ML estimates for real and hypothetical materials (not calculations)

| Compound | Functional | Remark | Electron barrier [eV] |
|---|---|---|---|
| GaSb(001) covered by TiB$_{2}$ | ML-r2SCAN with HSE06 band edges | this method failed a lab check | 0.4 |
| Si(001) covered by Ta$_{2}$Ni, with As segregated at the interface | ML-r2SCAN with HSE06 band edges | this method failed a lab check | 0.4 |
| BAs(001) covered by YC$_{2}$ | ML-r2SCAN with HSE06 band edges | this method failed a lab check | 1.2 |
| Ge(001) covered by Pd$_{3}$P | ML-r2SCAN with HSE06 band edges | this method failed a lab check | 0.6 |
| Si(111) covered by TaMoN, with As segregated at the interface | ML-r2SCAN with HSE06 band edges | this method failed a lab check | 0.4 |
| c-BN(110) covered by ScTa$_{2}$Al | ML-r2SCAN with HSE06 band edges | this method failed a lab check | 3.1 |
| SiGe(110) covered by Zr$_{3}$Au | ML-r2SCAN with HSE06 band edges | this method failed a lab check | 0.5 |
| RhPb2 on N-terminated diamond(110) | ML-r2SCAN with HSE06 band edges | this method failed a lab check | 2.2 |
| GaN(000$\bar{1}$) covered by Nb$_{3}$Sb | ML-r2SCAN with HSE06 band edges | this method failed a lab check | 0.6 |
| Ga$_{2}$AsSb(001) covered by ReO$_{3}$ | ML-r2SCAN with HSE06 band edges | this method failed a lab check | 0.4 |
| BAs(001) covered by Nb$_{3}$Se$_{4}$ | ML-r2SCAN with HSE06 band edges | this method failed a lab check | 1.3 |
| H-terminated diamond(110) covered by HfGa$_{2}$ | ML-r2SCAN with HSE06 band edges | this method failed a lab check | 4.9 |
| NbSn2 on CdS(10-10) | ML-r2SCAN with HSE06 band edges | this method failed a lab check | 0.3 |
| H-terminated diamond(001) covered by Y$_{5}$Sn$_{3}$ | ML-r2SCAN with HSE06 band edges | this method failed a lab check | 3.9 |
| YRh2 on Si(111) | ML-r2SCAN with HSE06 band edges | this method failed a lab check | 0.5 |
| 4H-SiC(0001) covered by CoAl | ML-r2SCAN with HSE06 band edges | this method failed a lab check | 1.4 |